Estimated by a model fitted to DFT

Crystal	Method	Remark	Work of separation [J/m²]
monoclinic Nb₂Se₃ (101̄) grown on rhombohedral BaGeF₆ (101̄0)	surrogate r²SCAN+rVV10	this method failed a lab check: work of separation	0.31
monoclinic TiS₃ (001) grown on monoclinic BiVO₄ (010)	surrogate r²SCAN+rVV10	-	0.28
Pm-3m HoMg(100) on Im-3m Ir3Ge7(110)	surrogate r²SCAN+rVV10	-	3.3
hexagonal PtSb (101̄1) grown on hexagonal NiAs (101̄0)	surrogate r²SCAN+rVV10	-	1.46
Cmcm YSi(010) on Fm-3m Co2MnGa(110)	surrogate r²SCAN+rVV10	-	2.71
tetragonal FePt (001) grown on cubic LaRu₂ (100)	surrogate r²SCAN+rVV10	-	4.21
Pm-3n W(100) on Pna21 MgSiN2(100)	surrogate r²SCAN+rVV10	this method failed a lab check: work of separation	2.96
β-Mo₂N (101) grown on hexagonal NbSe₂ (0001)	surrogate r²SCAN+rVV10	-	2.43
tetragonal TaO₂ (110) grown on cubic Cs₂TeBr₆ (100)	surrogate r²SCAN+rVV10	this method failed a lab check: work of separation	0.61
hexagonal Ti₂GaC (0001) grown on orthorhombic Ir₂Si (001)	surrogate r²SCAN+rVV10	-	5.37
β-Mn-type Mo₃Al₂C (100) grown on cubic ZrRu (100)	surrogate r²SCAN+rVV10	-	4.81
tetragonal Nb₃Si (100) grown on cubic LiCl (100)	surrogate r²SCAN+rVV10	this method failed a lab check: work of separation	0.71
CsCl-type TmTl (100) grown on cubic KZnF₃ (100)	surrogate r²SCAN+rVV10	this method failed a lab check: work of separation	3.14
film of CoAl (110) on OsO₂ (110)	surrogate r²SCAN+rVV10	this method has passed no lab check, and failed one on pairs that react	2.89
rhombohedral CuInO₂ (011̄2) grown on cubic CaTe (100)	surrogate r²SCAN+rVV10	-	0.78
Fm-3m Pb(110) on Pm-3m Ti3InN(110)	surrogate r²SCAN+rVV10	-	2.48
C2/c Al2Ge2O7(110) on I-42d CuGaS2(103)	surrogate r²SCAN+rVV10	-	1
B2 YAg (110) grown on rhombohedral ZnTiO₃ (0001)	surrogate r²SCAN+rVV10	this method failed a lab check: work of separation	2.43
antiperovskite Ti₃AlN (100) grown on cubic TiNiSn (110)	surrogate r²SCAN+rVV10	this method failed a lab check: work of separation	3
orthorhombic PtGe₂ (110) grown on hexagonal ZrB₂ (112̄0)	surrogate r²SCAN+rVV10	-	2.72
tetragonal Co₂B (110) grown on cubic YH₂ (111)	surrogate r²SCAN+rVV10	-	2.83
orthorhombic PdGe (111) grown on rhombohedral RbSmO₂ (101̄1)	surrogate r²SCAN+rVV10	this method failed a lab check: work of separation	0.98
film of Na (110) on BeO (101̄0)	surrogate r²SCAN+rVV10	this method failed a lab check: a work of adhesion's change between two substrates	0.39
monoclinic Ni₃Sn₄ (100) grown on L12 ThRh₃ (100)	surrogate r²SCAN+rVV10	-	3.76
orthorhombic HfSi (110) grown on orthorhombic Sr₂Si (001)	surrogate r²SCAN+rVV10	this method failed a lab check: work of separation	1.79
film of Tl (0001) on YOF (0001)	surrogate r²SCAN+rVV10	this method failed a lab check: a work of adhesion's change between two substrates	0.37
cubic HoTl (100) grown on tetragonal AlInP₂ (112) [zincblende (110)]	surrogate r²SCAN+rVV10	this method failed a lab check: work of separation	2.2
hcp Os (0001) grown on 1T'-MoTe₂ (001)	surrogate r²SCAN+rVV10	-	1.59
tetragonal AgGaS₂ (101) grown on tetragonal Bi₂O₂Te (103)	surrogate r²SCAN+rVV10	-	0.64
L12 CuAu₃ (100) grown on tetragonal KGa₃ (112)	surrogate r²SCAN+rVV10	this method failed a lab check: work of separation	2.09
R-3m Ba3V2O8(01-12) on I-42d CuAlSe2(110)	surrogate r²SCAN+rVV10	-	0.81
MoSi2-type TaNi₂ (001) grown on cubic BaF₂ (110)	surrogate r²SCAN+rVV10	this method failed a lab check: work of separation	0.71